To the reader: each result here is what a machine-learned model estimates the named functional would give, not a calculation or measurement. Some random noise has been added.

For the segregation energy (negative when the best interface site is more stable than a site inside the semiconductor) of one Ni atom in an interstitial position at the interface that Si(110) forms with SrGe (relaxed from COD 2311053) (remark: an idealized interface), ML-r2SCAN yields -1.65 eV.
For a single Ru interstitial sitting between the Au2Ga film and the Si(110) surface (remark: an idealized interface), we find the ML-r2SCAN segregation energy (minimum dopant energy over interface sites minus its energy within the semiconductor) to be about -0.79 eV.
Using ML-r2SCAN, we find that the interfacial segregation energy (energy at the preferred interface site, taking the semiconductor interior as zero) for substitutional As on the Ge site at the interface between GdSi2 (ThSi2 type) and Ge(001) (remark: an idealized interface) is about -1.92 eV.
Note that the ML-r2SCAN interfacial segregation energy (energy at the preferred interface site, taking the semiconductor interior as zero) for the Zn interstitial sitting between the La5Si3 (relaxed from COD 1531377) film and the Si(001) surface (remark: an idealized interface) is -2.1 eV.
Result for one P atom in place of a host Si atom at the junction of Ti2Pd3 and SiGe(001) (remark: an idealized interface), ML-r2SCAN level, interfacial dopant segregation energy: -1.2 eV.
If you need the interface segregation energy (lowest-energy interface site minus semiconductor bulk site) for the Al_Ge substitutional defect at the interface between ScAs (rock salt) and Ge(111) (remark: an idealized interface), ML-r2SCAN gives -0.7 eV.
Next is the Mn_i defect at the plane of contact between PtGe and Si(111) (remark: an idealized interface), where ML-r2SCAN puts the segregation energy (dopant energy at the best interface site minus that inside the semiconductor) at -0.7 eV.
This section concerns B occupying one Si site at the NbAu2 (relaxed from COD 1510446)/Si(111) interface (remark: an idealized interface), whose interfacial segregation energy in ML-r2SCAN is -0.9 eV.
System: one Zn atom in place of a host Si atom at the interface between ErSi and SiGe(001) (remark: an idealized interface); functional: ML-r2SCAN; bulk-to-interface transfer energy (dopant energy at the best interface site minus that in the semiconductor): about -1.44 eV.
This section concerns interstitial Ag at the Ge(111) face beneath a layer of Bi (remark: an idealized interface), whose segregation energy (best interface site versus semiconductor bulk, negative values favour pile-up) in ML-r2SCAN is -1.9 eV.
Using ML-r2SCAN, we find that the interface segregation energy for the Hf_i defect at the interface between ZrVSi and SiGe(110) (remark: an idealized interface) is -3.02 eV.
Density functional theory with ML-r2SCAN puts the segregation energy (dopant energy at the best interface site minus that inside the semiconductor) for an extra O atom between lattice sites placed at the LaCu2-on-Si(111) interface (remark: an idealized interface) at about -1.88 eV.
Based on ML-r2SCAN, the interfacial segregation energy (energy at the preferred interface site, taking the semiconductor interior as zero) for an extra Cr atom between lattice sites at an interface site in the Cd (hcp)/Si(111) stack (remark: an idealized interface) is estimated at about -0.99 eV.
